formula & space group & case & theory & adsorption energy of atomic hydrogen at the GGA-RPBE level [eV] \\
\hline
PtTe$_2$ (platinum telluride) & P6$_3$mc & (11$\bar{2}$0) facet & ML-RPBE & 0.21 \\